Formula & Symmetry & System & Theory & Remark & Result \\
\hline
AuF12Mn7O3 & C2/c & for T = 300 K & ML-r²SCAN+U & - & phonon thermal conductivity of the isotopically pure crystal 2.66 W/m-K \\
Cu (111) in contact with BP (110) & - & - & ML-r²SCAN+rVV10 with HSE06 band edges & - & electron barrier height 1.29 eV \\
Ca2Mg4Ni10Pd5Tl3(11-20) slab & R3m & - & ML-RPBE & - & DFT (RPBE) adsorption energy for O* -0.84 eV \\
glassy Al0.47Ti0.36Ge0.17Ox & - & - & ML-r²SCAN+rVV10 & a learned potential made the glass & Young's modulus (Y) 125 GPa \\
glassy Sb–Te–Se (47 at.% Sb, 37 at.% Te and 16 at.% Se) & - & - & ML-r²SCAN with HSE06's shift & a learned potential made the glass; this method failed a lab check & predicted E_g (Tauc) 0.63 eV \\
Zr-W-Mo compound ZrW24Mo7 & Fm-3m & - & ML-DFT (r2SCAN) & - & bulk modulus B 302 GPa \\
barium tantalum sulfide BaTaS4 & P-1 & (001) facet, from the bulk band edges & ML-hybrid DFT (HSE06) & - & ionisation energy 5.21 eV \\
Pt3Si on Cd2SeTe(001) & - & - & ML-DFT (r2SCAN) & - & interfacial energy 0.79 J/m^2 \\
Li2Ti12O25 & P1 & - & ML-hybrid DFT (HSE06) & without LO-TO splitting & highest-frequency Γ mode without LO–TO splitting 953 cm^-1 \\
V3O4 & I41md & - & ML-r²SCAN+U & without LO-TO splitting & highest-frequency Γ mode without LO–TO splitting 613 cm^-1 \\
Nb-Pt compound NbPt8 & I4/mmm & - & ML-DFT (r2SCAN) & - & shear modulus G 89 GPa \\
AlSb (110) (F-43m) grown on ScAlO3 (100) (Pnma) & - & - & ML-r²SCAN+rVV10 & this method failed a lab check & work of separation 0.89 J/m^2 \\
barium ruthenium oxide Ba4RuO6 & R-3c & - & ML-r²SCAN, quasi-harmonic to first order & - & average linear CTE at room temperature (r2SCAN) 12.4 ×10⁻⁶ K⁻¹ \\
CsTaMoO6 & P212121 & interstitial O & ML-hybrid DFT (HSE06) & further charges may be stable & charge-state transition level (0/+) referenced to the VBM 1.77 eV \\
sodium gallium bismuth telluride Na2GaBiTe4 & I-42m & - & ML-r²SCAN+rVV10 & - & predicted E_g 0.82 eV \\
KInW2O8 & C2/c & (110) surface, from the bulk band edges & ML-DFT (r2SCAN) & - & ionisation energy 7.64 eV \\
As3PH6 & I213 & - & ML-DFT (r2SCAN) & - & ε_∞ (r2SCAN) 3.34 \\
Sc-Ag-Zn compound ScAg2Zn & F-43m & silver vacancy (V_Ag) diffusion, path: the easiest & ML-r²SCAN on a learned potential's paths & - & migration energy 0.40 eV \\
C13H8Br2O & Ccc2 & - & ML-DFT (r2SCAN) & - & isotropic average of the lattice thermal conductivity tensor at room temperature without isotopic disorder (phonon Boltzmann equation, r2SCAN meta-GGA) 1.39 W/m-K \\
AgBaFS(001) slab & P4/nmm & from the bulk band edges & ML-DFT (r2SCAN) & - & ionisation energy 5.18 eV \\
lithium yttrium oxide LiYO2 & R-3m & (11-20) facet & ML-DFT (r2SCAN) & - & ionisation energy 4.72 eV \\
Zr & Fm-3m & Th at infinite dilution & ML-DFT (r2SCAN) & - & ΔH_sol (elemental solute reference) 0.39 eV \\
cobalt aluminum arsenide Co2AlAs2 & P-3m1 & - & ML-r²SCAN, from the Fermi surface & - & average plasma frequency 3.78 eV \\
PdTe2 on top of O-terminated diamond (110) & - & - & ML-r²SCAN with HSE06 band edges & this method failed a lab check & electron barrier height 3.15 eV \\
Cu2ZnSiS4 & Pmn21 & Cr on Cu's site & ML-r²SCAN with HSE06 band edges & further charges may be stable & charge-state transition level (0/+) referenced to the VBM 0.94 eV \\
O24P6SnTa3 & C2/m & - & ML-DFT (r2SCAN) & - & shear modulus G 41.3 GPa \\
Ca15GeSe6S10 & Im-3m & - & ML-r²SCAN+rVV10 & - & hole effective mass m_p* 2.20 mₑ \\
amorphous Ni56Ti23Al21 oxide & - & - & ML-r²SCAN+rVV10 & a learned potential made the glass & formation energy -2.46 eV atom⁻¹ \\
largely disordered PbTi/HfO2 & - & - & ML-DFT (r2SCAN) & a learned potential made the glass & unrelaxed work of separation 1.72 J/m^2 \\
Bi(0001) on Li2SiO3(100) (lithium metasilicate structure) & - & - & ML-r²SCAN+rVV10 with HSE06 band edges & - & electron barrier height 4.10 eV \\
copper mercury gallium sulfide CuHg2GaS4 & I-4 & - & ML-DFT (r2SCAN) & without LO-TO splitting & highest-frequency Γ mode without LO–TO splitting 338 cm^-1 \\
amorphous B54Zr25Si21 oxide & - & - & ML-DFT (r2SCAN) & a learned potential made the glass & ε(0) 6.96 \\